Neural-network predictions for known or invented materials (not calculations).

Calculations on Sc4FN3 in Pm-3m, No. 221 with ML-DFT-r2SCAN (remark: without LO-TO splitting) yield a top zone-centre optical mode of 519 cm-1.
With ML-r2SCAN+rVV10, we obtain for ordered Cs0.5K0.5Hf2Br9 in P-1, No. 2 a me* of 4.6 m₀.
Calculations on amorphous Si0.75Ca0.25O1.476N0.182 with ML-r2SCAN+rVV10 (remark: a learned potential made the glass) yield a density (d) of 2.61 g cm⁻³.
With ML-DFT-r2SCAN, we obtain for the (1 1 2) face of Ti5TlSb2 in I4/mcm, No. 140 an electron work function of 3.76 eV.
Calculations on amorphous 51.5ZnO-22.7Ga2O3-25.8SnO2 (mol%) with ML-r2SCAN+rVV10 (remark: a learned potential made the glass) yield a density (d) of 5.75 g cm⁻³.
Calculations on a solid solution of vanadium in aluminum at a temperature of 600 K with ML-DFT-r2SCAN yield a ΔG_seg at grain boundaries of -0.22 eV.
Calculations on amorphous In75Mg25 oxide with ML-r2SCAN+rVV10 (remark: a learned potential made the glass) yield an energy of formation from the elements of -1.99 eV/atom.
With ML-r2SCAN with HSE06 band edges, we obtain for substitutional Al on the Mg site in MgTiO3 in R3c, No. 161 (Δμ at the growth limit of lowest defect ΔHf) (remark: further charges may be stable) a defect formation energy at mid-gap of -1.08 eV.
With ML-r2SCAN with HSE06 band edges, we obtain for diamond (110) with a vanadium nitride overlayer (remark: this method failed a lab check) an n-type barrier height of 4.31 eV.
With ML-DFT-r2SCAN, we obtain for BaLaPt2 in R-3m a K0 of 54 GPa.
With ML-DFT-r2SCAN, we obtain for Hf5ZrIr6 in Immm an enthalpy of formation of -1.01 eV/atom.
With ML-r2SCAN+rVV10, we obtain for yttrium tetraboride (100) (P4/mbm) on a calcium orthostannate (010) (Pbam) substrate (remark: this method failed a lab check) a work per unit area to separate the interface into two free surfaces of 2.83 J/m2.
With ML-RPBE, we obtain for the (20-1) surface of GaPt5 in C2/m an adsorption energy of atomic nitrogen at the GGA-RPBE level of 0.82 eV.
Calculations on AgAs2O6 in C2/c, No. 15 with ML-DFT-r2SCAN yield an estimated bandgap energy of 0.57 eV.
With ML-r2SCAN+U, we obtain for Mg3Cu11Sb3O16 in P2/m, No. 10 (remark: without LO-TO splitting) a top zone-centre optical mode of 750 cm-1.
Calculations on a neutral K vacancy defect in CsK4Te2PdSe12 in P-1, No. 2 (μ_K at the K-rich limit) with ML-r2SCAN+rVV10 yield an E_form of 3.52 eV.
Calculations on the (11-20) face of Y3Sc7Zn2Cu9 in P3m1, No. 156 with ML-DFT-r2SCAN yield an electron work function of 3.53 eV.
With ML-DFT-r2SCAN, we obtain for MgGaAlO4 in P4122, No. 91 (temp. 300 K) an isotope-pure lattice thermal conductivity (LTC) of 31.7 W/mK.
Calculations on K7BeSn2P3F25 in Pmn21 with ML-DFT-HSE06 yield a clamped-ion dielectric permittivity ε(∞) of 2.07.
Calculations on amorphous Hf44B40Si16 oxynitride with 50% N with ML-r2SCAN with HSE06's shift (remark: a learned potential made the glass; this method failed a lab check) yield an estimated optical band gap Eg from the Tauc plot of 3.84 eV.
With ML-r2SCAN+rVV10 with HSE06 band edges, we obtain for substitutional K on the Ba site in BaAgErSe3 in P21/m, No. 11 (remark: further charges may be stable; 4f levels left out) a (0/-1) level relative to the valence band maximum of 0.05 eV.
Calculations on BaGaSiN3 in Cc, No. 9 with ML-DFT-HSE06 yield an estimated bandgap energy of 3.90 eV.
Calculations on Ba2GeTe2Se10 in Ama2, No. 40 with ML-r2SCAN+rVV10 yield an estimated bandgap energy of 1.18 eV.
Calculations on amorphous 61.3SrO-22.7La2O3-11SiO2-4.9TiO2 (mol%) with ML-DFT-r2SCAN (remark: a learned potential made the glass) yield an estimated bandgap energy with band tails included of 3.47 eV.